Estimates for ideal, clean interfaces

Q: What does surrogate r2SCAN+rVV10 give for cubic holmium nitride (100) on an orthorhombic Sr3SiO(100) substrate?
A: The work of interfacial separation is 0.83 J/m².

Q: What does surrogate r2SCAN+rVV10 give for cobalt(0001) on top of B-terminated hafnium diboride (0001) (remark: this method has passed no lab check, and failed one on pairs that react)?
A: The work of separation (WoS) is 5.09 J/m².

Q: What does surrogate r2SCAN+rVV10 give for cubic lanthanum(100) on a cubic carbon(110) substrate (remark: this method failed a lab check: work of separation)?
A: The work of interfacial separation is 4.03 J/m².

Task: estimate the surrogate r2SCAN+rVV10 result for cubic terbium arsenide (100) on a tetragonal Na4OI2(001) substrate (remark: this method failed a lab check: work of separation).
Answer: work of interfacial separation 0.31 J/m²

Task: estimate the surrogate r2SCAN+rVV10 result for cubic PdCu3(100) on a cubic rubidium hexachlorotellurate (100) substrate (remark: this method failed a lab check: work of separation).
Answer: work of interfacial separation 0.41 J/m²

Q: What does surrogate r2SCAN+rVV10 give for trigonal Sb2Te(0001) on a hexagonal tungsten carbide (10-10) substrate?
A: The work of interfacial separation is 1.06 J/m².

Q: What does surrogate r2SCAN+rVV10 give for Ga(010) on RuO2(100) (rutile structure) (remark: this method has passed no lab check, and failed one on pairs that react)?
A: The work of separation (WoS) is 2.55 J/m².

Task: estimate the surrogate r2SCAN+rVV10 result for tetragonal zinc tin phosphide (110) on a tetragonal copper indium diselenide (110) substrate.
Answer: work of interfacial separation 1.45 J/m²

Task: estimate the surrogate r2SCAN+rVV10 result for cubic TbMg(100) on a cubic YIr2(100) substrate.
Answer: work of interfacial separation 3.93 J/m²

Q: What does surrogate r2SCAN+rVV10 give for orthorhombic disilicon dinitride oxide (110) on an orthorhombic yttrium orthoaluminate (100) substrate?
A: The work of interfacial separation is 1.92 J/m².

Q: What does surrogate r2SCAN+rVV10 give for orthorhombic platinum monogermanide (101) on a tetragonal cadmium silicon arsenide (110) substrate (remark: this method failed a lab check: work of separation)?
A: The work of interfacial separation is 1.54 J/m².

Q: What does surrogate r2SCAN+rVV10 give for trigonal Co2AlSi2(01-11) on a cubic ScNi2(110) substrate?
A: The work of interfacial separation is 3.76 J/m².

Task: estimate the surrogate r2SCAN+rVV10 result for hexagonal LaZn5(0001) on an orthorhombic disilicon dinitride oxide (100) substrate (remark: this method failed a lab check: work of separation).
Answer: work of interfacial separation 2.74 J/m²

Task: estimate the surrogate r2SCAN+rVV10 result for cubic cesium tellurium chloride (110) on a tetragonal potassium tetrachloropalladate(II) (201) substrate.
Answer: work of interfacial separation 0.33 J/m²

Task: estimate the surrogate r2SCAN+rVV10 result for cubic ZrRu(100) on a cubic copper(I) iodide (100) substrate (remark: this method failed a lab check: work of separation).
Answer: work of interfacial separation 1.88 J/m²

Q: What does surrogate r2SCAN+rVV10 give for C2/m Ga2O3(100) on I-42d AgGaTe2(103)?
A: The work of interfacial separation is 0.36 J/m².